Within ML-r2SCAN, the (20-1) surface of YMgAu6 in C2/m is found to have a surface formation energy of 0.95 J/m². Within ML-r2SCAN, the (101) surface of Rh2ZnCu in Pnma is found to have a surface formation energy of 1.93 J/m². The (001) surface of FePtSi in Pnma was studied in ML-r2SCAN, where its surface formation energy equals 1.72 J/m². The (110) surface of CrMn in Pm-3m was studied in ML-r2SCAN, where its surface formation energy equals 1.95 J/m².